{"compound": "CaSiO3", "space_group": "P3121", "method": "ML-r²SCAN", "r2SCAN electronic dielectric constant": 2.79}
{"compound": "Mn3AlSbSeS3", "space_group": "P213", "method": "ML-HSE", "high-frequency dielectric constant": 6.95}
{"compound": "Ca3O4", "space_group": "I41/amd", "method": "ML-HSE06, on the structure from r2SCAN", "high-frequency dielectric constant": 3.14}
{"compound": "C16H18FN", "space_group": "C2", "method": "ML-r2SCAN and r2SCAN+rVV10", "high-frequency dielectric constant": 2.70}